Crystal	Symmetry	Case	Theory	Ionization potential (IP) [eV]
tetragonal PbZrO3 (lead zirconium oxide)	P4mm, tetragonal	(001) surface, from the bulk band edges	ML-DFT-r2SCAN	4.97
monoclinic Tl4SnSe4 (thallium tin selenide)	P21/c, monoclinic	(100) surface, from the bulk band edges	ML-DFT-HSE06	4.93
orthorhombic MgCuPt2O6 (magnesium copper platinum oxide)	Cmmm, orthorhombic	(110) surface, from the bulk band edges	ML-DFT-HSE06	6.42
tetragonal Li2ZnSnO4 (lithium zinc tin oxide)	I-4m2, tetragonal	(116) surface, from the bulk band edges	ML-DFT-r2SCAN	5.99